Estimated by a model fitted to DFT

With surrogate r²SCAN+rVV10, we obtain for Pm-3m ScPt(110) on Fd-3m LuRh2(111) a work of separation W_sep of 3.58 J/m^2.

Calculations on Pm-3m ScPt3(111) on Pmmn Cu3Sn(100) with surrogate r²SCAN+rVV10 yield a work of separation W_sep of 3.38 J/m^2.

With surrogate r²SCAN+rVV10, we obtain for Im-3m Nb(111) on Pm-3m ZrIr3(110) a work of separation W_sep of 6.4 J/m^2.

Calculations on Ce(001) on BaWO4(001) (scheelite structure) with surrogate r²SCAN+rVV10 (remark: this method failed a lab check: a work of adhesion's change between two substrates) yield a work of separation W_sep of 1.03 J/m^2.

With surrogate r²SCAN+rVV10, we obtain for orthorhombic Sr3Sn2O7(100) covered by tetragonal ZnSnAs2(100) a work of separation W_sep of 0.92 J/m^2.

With surrogate r²SCAN+rVV10, we obtain for trigonal Zr5Te6(10-11) covered by cubic Ir(100) a work of separation W_sep of 3.06 J/m^2.

With surrogate r²SCAN+rVV10, we obtain for tetragonal Ba2TiSi2O8(110) covered by orthorhombic ScGe(001) (remark: this method failed a lab check: work of separation) a work of separation W_sep of 1.58 J/m^2.

With surrogate r²SCAN+rVV10, we obtain for orthorhombic LaInO3(001) covered by rhombohedral Ni3S2(01-12) (remark: this method failed a lab check: work of separation) a work of separation W_sep of 1.29 J/m^2.